About these data: all values are estimated by a machine-learned model of the named method and are neither calculated nor measured. Some random noise has been added.

At the ML-HSE06 level, the binding energy (drop in energy from two distant neutral defects to one neutral pair) for the 1NN complex of substitutional Zn on the Al site with a vacancy left by a missing As atom in zinc-blende AlAs is 2.4 eV.
The entry for the nearest-neighbour pair of Te occupying one O site and a single Li interstitial in Al2O3 (R-3c) records the ML-HSE06 neutral complex binding energy as about -0.20 eV.
We report the ML-HSE06 defect-pair binding energy (all species neutral, positive for attraction) for the H_O substitutional defect next to the Si monovacancy in hafnon, HfSiO4 as 4.7 eV.
ML-HSE06 binding energy (energy released when two neutral defects form a neutral pair) for one Nb atom in an interstitial position and one Te atom in place of a host S atom side by side in bulk 2H-WS2: -0.2 eV.
Based on ML-HSE06, the neutral-pair binding energy (positive when the pair is more stable than its separate neutral parts) for a complex of Cl occupying one O site and a single S interstitial at nearest-neighbour separation in hafnon, HfSiO4 is estimated at about 3.97 eV.
Note that the ML-HSE06 neutral binding energy (referenced to the two isolated neutral defects, positive if pairing is favoured) for the Ga-on-Si substitution paired with the Sc_Si substitutional defect at nearest-neighbour distance in SiO2 is 0.4 eV.
With ML-HSE06, the pair dissociation energy (energy needed to split the neutral pair into isolated neutral defects) for an adsorbed W atom taken up by the W vacancy in monolayer WSe2 is 6.0 eV.
If ML-HSE06 is used for the S_i defect directly beside Cu occupying one N site in orthorhombic Si2N2O (remark: all defects neutral), the resulting pair binding energy is 3.8 eV.
In the case of an interstitial Ti atom next to one Al atom in an interstitial position in MgO, the neutral complex binding energy from ML-HSE06 is about 2.7 eV.
Note that the ML-HSE06 pair dissociation energy (energy needed to split the neutral pair into isolated neutral defects) for the nearest-neighbour configuration of a vacancy on the Al sublattice and Re substituting for Al in Al2O3 (C2/m) is about 4.0 eV.
When the Pt_i defect next to Cd on the Sn sublattice in litharge-type SnO (remark: all defects neutral) is treated with ML-HSE06, the binding energy is 0.93 eV.
In the ML-HSE06 description of the first-neighbour pair formed by interstitial H and Ta at a site normally held by Sn in litharge-type SnO, the binding energy (separated minus paired, all defects neutral) is 1.8 eV.
The binding energy (energy released when two neutral defects form a neutral pair) obtained with ML-HSE06 for the Al interstitial as a nearest neighbour of Sn on the Si sublattice in 4H-SiC is about 0.6 eV.
Result for In0.5Ga0.5As, with In and Ga in alternate (001) planes (the real alloy is mostly random) with Ti on the Ga sublattice sitting right next to the N interstitial, ML-HSE06 level, defect binding energy (pair and separate parts all uncharged, positive means bound): 2.4 eV.
As for a complex of the O_P substitutional defect and one Te atom in place of a host P atom at nearest-neighbour separation in zinc-blende GaP, the binding energy (neutral pair relative to its separate neutral parts, positive if bound) with ML-HSE06 comes out at 0.46 eV.
The ML-HSE06 number for the defect-pair binding energy of an extra Ta atom between lattice sites and an extra Pt atom between lattice sites in adjacent positions in the ZnSe lattice (remark: all defects neutral) is 1.81 eV.
